Estimated by a model fitted to DFT

Ag on Si's site next to a vacancy of Si in 4H-SiC was studied in ML-estimated HSE06, where its binding energy (positive if they attract) (between neutral defects) equals 1.58 eV.
The C_O-Na_i complex in monoclinic HfO2 (P21/c) was studied in ML-estimated HSE06, where its binding energy of the complex formed via C_O(-1) + Na_i(+1) → C_O–Na_i(0) equals 0.61 eV.